Estimates for ideal, clean interfaces

Task: estimate the ML-estimated r²SCAN+rVV10 result for LaSb(100) [Fm-3m] deposited on CdTe(100) [F-43m] (remark: this method failed a lab check: work of separation).
Answer: work of separation 0.9 J/m²

Q: What does ML-estimated r²SCAN+rVV10 give for FeAl6(100) [Cmcm] deposited on CrO2(110) [P4_2/mnm]?
A: The work of separation is 2.8 J/m².

Task: estimate the ML-estimated r²SCAN+rVV10 result for V3Sn(100) [Pm-3n] deposited on VNi3(001) [I4/mmm].
Answer: work of separation 4.7 J/m²

Task: estimate the ML-estimated r²SCAN+rVV10 result for Ti-terminated orthorhombic perovskite-structured CaTiO3(010) covered by Bi(0001) (remark: this method failed a lab check: a work of adhesion's change between two substrates).
Answer: work of separation 0.4 J/m²

Q: What does ML-estimated r²SCAN+rVV10 give for Ti5Se4(100) [I4/m] deposited on SrCaSn(100) [Pnma] (remark: this method failed a lab check: work of separation)?
A: The work of separation is 1 J/m².

Task: estimate the ML-estimated r²SCAN+rVV10 result for Fd-3m LaNi2(111) on P63/mmc AlTi4N3(0001).
Answer: work of separation 2.9 J/m²

Q: What does ML-estimated r²SCAN+rVV10 give for ZrW2(111) [Fd-3m] deposited on ScNi2(111) [Fd-3m]?
A: The work of separation is 5.2 J/m².

Task: estimate the ML-estimated r²SCAN+rVV10 result for Hf2Ge(211) [I4/mcm] deposited on MgWO4(010) [P2/c] (remark: this method failed a lab check: work of separation).
Answer: work of separation 1.4 J/m²

Task: estimate the ML-estimated r²SCAN+rVV10 result for ZnCl2(010) [Pna2_1] deposited on MoTe2(0001) [P6_3/mmc].
Answer: work of separation 0.2 J/m²

Q: What does ML-estimated r²SCAN+rVV10 give for ZrC(100) [Fm-3m] deposited on Nb3Sn(100) [Pm-3n]?
A: The work of separation is 2.9 J/m².

Task: estimate the ML-estimated r²SCAN+rVV10 result for CoPt(001) [P4/mmm] deposited on Sb2Te(0001) [P-3m1].
Answer: work of separation 2.3 J/m²

Task: estimate the ML-estimated r²SCAN+rVV10 result for TiAl3(001) [I4/mmm] deposited on ScAuSn(110) [F-43m] (remark: this method failed a lab check: work of separation).
Answer: work of separation 2.6 J/m²